- amorphous Al₃₂.₄Hf₅.₁La₁.₆O₆₁: ML-r2SCAN (remark: a learned potential made the glass) total dielectric constant (electronic + ionic) 11